Rh-Nb-Sn compound Rh₆Nb₅Sn (space group Cmmm) by ML-r²SCAN => λ × ρ0 14.1 ×10⁻¹⁶ Ω m²
Sc₅Ru₄Ge (scandium ruthenium germanide) (space group P4/mmm) by ML-r²SCAN => λ × ρ0 11.2 ×10⁻¹⁶ Ω m²
Mg₄Ir₂AlP (magnesium iridium aluminum phosphide) (space group P6̄m2) by ML-r²SCAN => λ × ρ0 14.6 ×10⁻¹⁶ Ω m²
Ni-Ir-Ag compound Ni₂IrAg₄ (space group R3̄m) by ML-r²SCAN => λ × ρ0 10.3 ×10⁻¹⁶ Ω m²
Sc-Ga-Zr compound ScGa₂Zr (space group P4mm) by ML-r²SCAN => λ × ρ0 14.3 ×10⁻¹⁶ Ω m²
Mn₈As₂P (space group Immm) by ML-r²SCAN => λ × ρ0 23.7 ×10⁻¹⁶ Ω m²
La-Cu-Sc compound La₃Cu₂Sc₄ (space group C2/m) by ML-r²SCAN => λ × ρ0 25.2 ×10⁻¹⁶ Ω m²
CuSbCa₂ (space group Cm) by ML-r2SCAN+rVV10 => λ × ρ0 221 ×10⁻¹⁶ Ω m²